Machine-learning estimates, not calculations

crystal	functional	remark	work of separation W_sep [J m⁻²]
monoclinic TaAs2(20-1)/cubic ZrRu(100)	estimated r2SCAN+rVV10	-	3.84
hexagonal Nb3S4(11-20)/γ′-Cu3Al(001)	estimated r2SCAN+rVV10	-	1.08
hexagonal NbN(10-10)/marcasite-type CuSe2(101)	estimated r2SCAN+rVV10	-	0.46
bcc Na(110)/α-BaCu2S2(001)	estimated r2SCAN+rVV10	this method failed a lab check: work of separation	1.16